Estimates, from a fitted model

For each compound: ML-estimated transverse sound velocity [km/s]; ML-estimated bulk modulus [gigapascals]
ReI4, 1.2, 14.1
TaC0.8946Al0.0994, 3.6, 292
Cr0.2Mn0.8C, 4.8, 237
Zn0.74Fe0.18Mg0.076Mn0.004Al1.99O4, 4.8, 212
Gd0.2BeAl1.8O4, 5.5, 208
Hg0.94Zn0.06, 0.77, 29.6
SrGeSb2 (Pna2_1), 1.8, 39.6
SiC1.017B0.0135Zr0.0015, 7.5, 211
InCa3P3, 3.2, 53
Bi3NaSe5, 1.6, 41.0
LuCo0.1Ni0.9Sb, 2.6, 106
Mo2O, 3.0, 271
Mg2LaPN4, 4.1, 132
K8Zn9.8Cu8.2Sb28 (Pm-3n), 1.8, 41.0
BiNiSeO, 1.9, 81
GeN2Sr, 3.0, 115
Ni2SiS4, 3.3, 86
Ti0.78Mo0.22Se2, 2.1, 42.9
Ni3Ti3NaF19, 3.0, 31.4
W2Ta, 2.5, 281
Hf0.95Ti0.05, 2.1, 109
Ho0.4Sc0.6Si3, 4.0, 101
Ti2AlC0.1N0.9, 5.3, 171
Co2BSe, 2.7, 115
ZrH2Pd2O5, 2.8, 121
Al15Ag4, 2.8, 85
Ga2GdGe2, 2.3, 73
Cu4C, 2.6, 138
GeSb15, 1.8, 40.3
Sr(KO)2 (P-3m1), 2.7, 44.9
ErSbTe, 2.1, 68
Ag2Te0.04Se0.96, 1.2, 64